Calculated results with some random noise added

C-type scandium oxide, vacancy–vacancy complex (VO–VO) | approximate HSE | E_c − ε(4+/3+): 2.89 eV